Estimates, from a fitted model

# ML-estimated bandgap [eV]; ML-estimated maximum zone-centre phonon frequency [cm-1]; ML-estimated formation enthalpy [eV per atom]; ML-estimated dielectric constant ε_∞
Mn2CaWO6: 2.31 787 -2.46 4.60
LiAgMnS2: 2.11 363 -0.89 5.9
HI$_{3}$NaRb: 4.65 857 -1.10 3.11
As$_{2}$GeSe$_{6}$Tl$_{2}$: 1.32 284 -0.27 9.7
NaTlSnS4: 2.17 382 -0.62 5.4
Rb2NaFeCl6: 2.20 297 -1.81 3.03
TmScWN4: 1.87 926 -1.37 7.1
Cs4RbSnTe2I15: 1.41 180 -0.90 5.2
AgS$_{2}$Sc: 2.07 342 -1.43 7.5
In$_{2}$O$_{4}$Zn: 3.07 620 -1.89 3.87
AsNbO$_{8}$Si$_{2}$: 3.86 1122 -2.60 3.37
Mo$_{0.99}$Bi$_{0.01}$O$_{3}$: 2.87 1012 -1.92 5.6
BCuLiO$_{3}$: 2.56 1261 -2.03 3.23
Fe$_{0.255}$Co$_{0.765}$Se: 0.74 281 -0.33 14.2
Al0.73Ga0.27Sb: 1.32 334 -0.25 11.1
Ag$_{3}$SBr$_{0.3}$I$_{0.7}$: 1.01 288 -0.20 6.4
CuGa$_{0.93}$In$_{0.07}$Se$_{2}$: 1.61 256 -0.58 7.7
O$_{7}$Sc$_{2}$Se$_{2}$: 5.02 869 -2.29 3.61
Ba$_{2}$CoCu$_{2}$EuO$_{8}$: 1.16 655 -2.08 6.6
CeAgMg$_{0.95}$Zn$_{0.05}$P$_{2}$: 0.84 334 -0.96 11.7
C4K3N4O2W: 3.20 2249 -0.63 2.81
Rb$_{2}$Mn$_{0.85}$Zn$_{0.15}$H$_{9}$: 3.63 1967 -0.12 2.76
Ge$_{2}$Se$_{8}$SnTeZn$_{4}$: 1.72 283 -0.57 7.5
F$_{8}$Ga$_{2}$Mg: 8.77 679 -3.19 1.97
Ga$_{1.4}$Sb$_{0.6}$S$_{0.3}$: 0.70 324 -0.32 14.1
CdNO₂Ta (Pnma): 2.29 820 -1.79 6.8
K$_{3}$NiO$_{3}$: 0.85 677 -1.43 3.27
Al$_{0.131}$B$_{0.004}$Ga$_{0.365}$In$_{0.5}$P: 2.04 447 -0.45 8.9
Bi$_{4}$Br$_{0.4}$I$_{0.6}$Cl$_{3}$O$_{4}$: 2.41 526 -1.27 6.1
NO$_{3}$P: 5.26 1788 -1.45 2.36
Rb0.95K0.05LuS2: 4.00 282 -2.10 4.51
CdHgS2: 1.60 310 -0.48 6.3